Estimated by a model fitted to DFT

Within ML-HSE06, the first-neighbour pair formed by a single P atom replacing Zr and Si at a site normally held by O in monoclinic ZrO2 (remark: shallow levels aren't counted) is found to have a CBM-referenced depth of ε(+3/+1) of 2.23 eV.
Within estimated HSE06, a nearest-neighbor pair of a Na interstitial and Ba replacing a Si atom in silicon (remark: shallow levels aren't counted) is found to have a +2/+1 thermodynamic level below the CBM of 1.08 eV.